compound	symmetry	theory	result
K2TlCeCl6	No. 111	ML-r2SCAN+U	hole mass 48 m_e
BiAgW2O8	No. 2	ML-r²SCAN	hole mass 3.3 m_e
Cu2Ta4O11	No. 11	ML-r2SCAN+U	hole mass 5.6 m_e
BiNbON2	No. 26	ML-r²SCAN	hole mass 1.12 m_e
C13H11ClO2	No. 4	ML-r2SCAN+rVV10	hole mass 8.7 m_e
KThV3O10	No. 19	ML-r²SCAN	hole mass 13.4 m_e
TiCO3	R-3c	ML-r2SCAN+U+rVV10	hole mass 4.3 m_e
ZnInOF3	No. 38	ML-r2SCAN+rVV10	hole mass 2.64 m_e
Ba3Ga6Ge5Se22	No. 215	ML-r2SCAN+rVV10	hole mass 2.79 m_e
RbSrScBr6	P-31c	ML-r2SCAN+rVV10	hole mass 7.1 m_e
Li2ZnN2H2	No. 60	ML-r²SCAN	hole mass 1.22 m_e
Cs2GeSe3	No. 12	ML-r2SCAN+rVV10	hole mass 2.66 m_e
ZnBe4Se5	No. 82	ML-HSE06 with spin-orbit coupling where it matters, averaged at 300 K, over all directions	mean hole mass in HSE06 0.58 mₑ
NaNO3	No. 212	ML-r²SCAN	hole mass 15.8 m_e
Tb2OSe2	No. 14	ML-r²SCAN	hole mass 0.79 m_e
Mn5CuTe3F24	No. 164	ML-r2SCAN+U	hole mass 14.2 m_e
Rb3BSb2O8	No. 151	ML-r²SCAN	hole mass 15.8 m_e
Tl2ZrSe3	No. 11	ML-r2SCAN+rVV10, without spin-orbit coupling, averaged at 300 K, over all directions	mean hole mass 0.37 mₑ
BeGaAlGeN4	No. 82	ML-r²SCAN	hole mass 1.09 m_e
C18H17Br2NO5	P1	ML-r2SCAN+rVV10	hole mass 10.7 m_e
MgSc4Zn3Se12	No. 1	ML-r²SCAN	hole mass 1.29 m_e
InBi(PO4)2	P-3	ML-r²SCAN	hole mass 3.19 m_e
TlAgCd2S4	No. 121	ML-r²SCAN	hole mass 0.89 m_e
SrYZr2Ag2F17	No. 12	ML-r²SCAN	hole mass 8.7 m_e